Rough figures, taken from calculations and perturbed at random.

[approximate r2SCAN with HSE06 band edges] The electron barrier for HfSi on Si(001), with segregated Mg (remark: this method failed its lab check) is 0.85 eV.
The approximate r2SCAN with HSE06 band edges result for the electron barrier of a ScZn/InGaP2 (001) stack (remark: this method failed its lab check) is 0.75 eV.
Property: electron barrier; system: TiN (001) bonded to lithiophosphate-structured Li3PO4 (010); approximate r2SCAN+rVV10 with HSE06 band edges value: 3.0 eV.
[approximate r2SCAN with HSE06 band edges] The electron barrier for a Ni3Sb/AlAs (110) stack (remark: this method failed its lab check) is about 0.90 eV.
If approximate r2SCAN+rVV10 with HSE06 band edges is used for orthorhombic GdAlO3 (110) contacted by orthorhombic Mo2C (010) (remark: this method failed a lab check: a barrier's change between two metals on one substrate; 4f levels left out), the resulting electron barrier is 2.44 eV.
Q: What is the approximate r2SCAN with HSE06 band edges electron barrier for an Er3Si5/Si (100) stack, with interfacial Zn (remark: this method failed its lab check; 4f levels left out)? A: about 0.45 eV.
The approximate r2SCAN+rVV10 with HSE06 band edges value of the electron barrier for P6/mmm SrPd5(0001) on Fdd2 PdF4(100) (remark: this method failed a lab check: a barrier's change between two metals on one substrate) is 1.2 eV.
When tetragonal HgCdTe2 (112) [zincblende (110)] contacted by hexagonal La (0001) (remark: this method failed a lab check: a barrier's change between two metals on one substrate) is treated with approximate r2SCAN+rVV10 with HSE06 band edges, the electron barrier is -0.45 eV.
